Approximate values from a learned model for possibly hypothetical materials (not first-principles results):

Within ML-HSE06, the Sr₂Fe₃O₃Se₂ (110) surface (Pbam) (from the bulk band edges) is found to have an IP of 4.8 eV.
Within ML-r2SCAN, the La₂Sc₅Tl₃O₁₅ (101̄1) surface (P31c) (from the bulk band edges) is found to have an IP of 5.9 eV.
The (104) surface of Hf7Ti7Cr2O31 (P4/mmm) (from the bulk band edges) was studied in ML-r²SCAN+U, where its IP equals 6.6 eV.
the BaCaSi (101) surface (Pnma) (from the bulk band edges) was studied in ML-HSE06, where its IP equals 2.5 eV.
Within ML-HSE06, the antifluorite K₂Te (331) surface (from the bulk band edges) is found to have an IP of 4.5 eV.
the K₂SO₃ (001) surface (P2₁/c) (from the bulk band edges) was studied in ML-r2SCAN, where its IP equals 4.8 eV.
Within ML-HSE06, the InTaO₄ (110) surface (I4₁md) (from the bulk band edges) is found to have an IP of 8.6 eV.
Within ML-r²SCAN+U, the Mn₃Fe₅O₁₂ (101̄0) surface (R3̄) (from the bulk band edges) is found to have an IP of 5.8 eV.